A fitted model's guesses for materials that may not exist (not calculations):

- crystalline Ta$_{3}$Mg/amorphous ZrO$_{2}$ interface: ML-r²SCAN (remark: a learned potential made the glass; this method failed a lab check) effective work function 3.59 eV
- CuTa on amorphous ZrO2 with 7 O/nm² between them: ML-r²SCAN (remark: a learned potential made the glass; this method failed a lab check) effective work function 4.32 eV
- Bi3Tc on amorphous ZrO2: ML-r²SCAN (remark: a learned potential made the glass; this method failed a lab check) effective work function 4.33 eV
- NiSn/amorphous ZrO$_{2}$ interface, with 2 O/nm² at the interface: ML-r²SCAN (remark: a learned potential made the glass; this method failed a lab check) effective work function 4.58 eV